# Neural-network predictions for possibly hypothetical materials (not simulated directly)

Compound  Symmetry  Case  Method  Remark  Result
InAl7Sb8  F-43m  hydrogen at an interstitial site  an ML model of the study of a defect (r2SCAN+rVV10, against HSE06's band edges)  further charges may be stable  defect formation enthalpy at mid-gap EF under the growth conditions most favourable to the defect 1.6 eV
amorphous AlSe (atomic ratio Al:Se = 18:82)  -  -  ML-r2SCAN+rVV10  a learned potential made the glass  Young's modulus 17 GPa
AgO  I41/a  -  ML-r2SCAN meta-GGA  -  electronic dielectric permittivity εel (r2SCAN meta-GGA) 18
largely disordered Re3Rh/amorphous Al2O3 interface, interfacial oxygen 4.5 nm⁻²  -  -  ML-r2SCAN meta-GGA  a learned potential made the glass; this method failed a lab check  gate electrode EWF 5.0 eV
amorphous Tm0.6Ho0.4O1.5 on GaN  -  -  ML-r2SCAN with hybrid band edges  a learned potential made the glass; this method failed a lab check; 4f levels left out  conduction band offset (CBO, the insulator minus the semiconductor) 1.3 eV
ZnSnP2  I-42d  substitutional gallium impurity at the tin site  ML-r2SCAN+rVV10 with HSE06 band edges  further charges may be stable  acceptor ionization energy (0/−) 0.0 eV
CaLuSi2  Pmmn  Ca and Lu on each other's sites, charge: 0  ML-r2SCAN meta-GGA  -  energy required to interchange two atoms on nearby lattice sites 0.4 eV
Tl3SbS4  P-1  -  ML-r2SCAN+rVV10  -  elastic shear modulus 9 GPa
BaZr5MnInN8  Cmcm  -  ML-HSE06 hybrid DFT  -  predicted bandgap 0.0 eV
VPd6Au  P4/mmm  (101) surface plane  ML-DFT (PBEsol)  -  WF 4.9 eV
ScTi3  Cmcm  (201) surface plane  ML-r2SCAN meta-GGA  -  WF 3.6 eV
Sb2As3N2O5F15  P2_1/m  -  ML-r2SCAN+rVV10  without LO-TO splitting  highest optical phonon frequency at Γ 1783 cm⁻¹
Sr2Ta2O7  Fd-3m  -  ML-HSE06 hybrid DFT  -  optical dielectric constant 4.2
BaPtNpO6  P1  carriers: holes  ML-HSE06 with spin-orbit coupling where it matters, averaged at 300 K, over all directions  -  average hole effective mass (HSE06) 7 mₑ
PdBi2–single-layer α-In2Se3 (tetrahedral In down) interface  -  -  ML-r2SCAN+rVV10  -  unrelaxed work of separation W_sep 0.3 J/m²
amorphous Si0.8Ta0.2O2.1 on Si  -  -  ML-r2SCAN with hybrid band edges  a learned potential made the glass; this method failed a lab check  conduction band offset (CBO, the insulator minus the semiconductor) 1.9 eV
Ag3Nb/amorphous ZrO2 interface  -  -  ML-r2SCAN meta-GGA  a learned potential made the glass; this method failed a lab check  gate electrode EWF 4.0 eV
Rb2Cr2US6  C2/m  -  ML-r2SCAN+rVV10  -  predicted bandgap 0.3 eV
HfTeO4  Pca2_1  -  ML-r2SCAN meta-GGA  -  effective mass of electrons 1.0 mₑ
Ho2Au3  Fdd2  (011) surface  ML-r2SCAN meta-GGA  -  γ_surf 1.1 J/m²
Sr3Fe2NbO9  P-3m1  -  ML-r2SCAN+U  -  ωp 1.4 eV
Ca0.5Sr0.5HfO3/KSb0.75Nb0.25O3, strained to PbTiO3 (001)  -  -  an ML model of a dielectric-dependent hybrid+SOC  this method failed a lab check  CBM of the second layer relative to the first layer -3.4 eV
TiNi6Be2Ga3  P4mm  -  ML-r2SCAN meta-GGA  -  predicted bandgap 0.0 eV
Ga0.6875In0.3125P/Al0.5Ga0.5As0.25P0.75, strained to GaAs (110)  -  -  ML-HSE06+SOC  this method failed a lab check  CBM of the second layer relative to the first layer -0.1 eV